A fitted model's guesses.

ML-DFT (r2SCAN) run on Ba1 O9 Pu3 Ti1 (P-6c2), neutral O vacancy, O-rich finished: energy of formation = 4.52 eV
ML-r2SCAN+rVV10 run on Ba1 Pt2 Se3 (P41212), neutral Se vacancy, Se-rich finished: energy of formation = 2.61 eV
ML-DFT (r2SCAN) run on C1 Ir1 (P-6m2), neutral C vacancy, C-rich finished: energy of formation = -0.25 eV
ML-DFT (r2SCAN) run on Al1 Ca1 Pd2 Rh2 (P-6m2), neutral Al vacancy, Al-rich finished: energy of formation = 3.53 eV
ML-DFT (r2SCAN) run on Mg2OsRuO6 (C2/m), neutral O vacancy, O-rich finished: energy of formation = 3.87 eV
ML-DFT (r2SCAN) run on Rh2FeAl (Fm-3m), neutral Fe vacancy, Fe-rich finished: energy of formation = 0.91 eV
ML-DFT (r2SCAN) run on As2 Ca4 Te1 (Cc), neutral Te vacancy, Te-rich finished: energy of formation = 4.44 eV
ML-DFT (r2SCAN) run on Al1 Ga1 Th1 (P-62m), neutral Ga vacancy, Ga-rich finished: energy of formation = 1.72 eV
ML-DFT (r2SCAN) run on F6 H1 Na1 Ti1 (P-1), neutral Na vacancy, Na-rich finished: energy of formation = 8.18 eV
ML-r2SCANh run on Al1 Ge1 Li1 O4 (P4122), neutral O vacancy, O-rich finished: energy of formation = 5.46 eV
ML-DFT (r2SCAN) run on Rb2Cr(H2P2O7)2·2H2O (P-1), neutral H vacancy, H-rich finished: energy of formation = 0.95 eV
ML-DFT (r2SCAN) run on Co5 N4 Te4 V5 (I4/m), neutral Te vacancy, Te-rich finished: energy of formation = 1.97 eV
ML-DFT (r2SCAN) run on magnesium titanium trioxide (MgTiO3) (P-1), neutral Mg vacancy, Mg-rich finished: energy of formation = 9.60 eV
ML-DFT (r2SCAN) run on C1 Sb1 Sc3 (Cmmm), neutral Sb vacancy, Sb-rich finished: energy of formation = 4.05 eV
ML-r2SCAN+U run on NdY3Ti2Ni2O12 (P21/c), neutral Ni vacancy, Ni-rich finished: energy of formation = 3.94 eV
ML-DFT (r2SCAN) run on Al4 Fe6 La3 Mg8 (I4/mmm), neutral Mg vacancy, Mg-rich finished: energy of formation = 0.95 eV
ML-DFT (r2SCAN) run on Rh3 Sc1 (Pm-3m), neutral Rh vacancy, Rh-rich finished: energy of formation = 1.88 eV
ML-DFT (r2SCAN) run on LiRu3Mg2Ag3As6 (P31m), neutral Mg vacancy, Mg-rich finished: energy of formation = 1.73 eV
ML-DFT (r2SCAN) run on HgCd2Se3 (Fdd2), neutral Cd vacancy, Cd-rich finished: energy of formation = 3.15 eV
ML-DFT (r2SCAN) run on Ba5 Sr2 (R-3m), neutral Ba vacancy, Ba-rich finished: energy of formation = 0.83 eV
ML-DFT (r2SCAN) run on NaPbF3 (R-3), neutral Pb vacancy, Pb-rich finished: energy of formation = 5.97 eV
ML-DFT (r2SCAN) run on Ga4 Na6 Pd9 Pt2 Sc4 (P4mm), neutral Pd vacancy, Pd-rich finished: energy of formation = 0.88 eV
ML-DFT (r2SCAN) run on Hg1 Mg4 O12 Pd4 Sr3 (P-1), neutral O vacancy, O-rich finished: energy of formation = 2.58 eV
ML-DFT (r2SCAN) run on In3 O5 (P3), neutral O vacancy, O-rich finished: energy of formation = 1.06 eV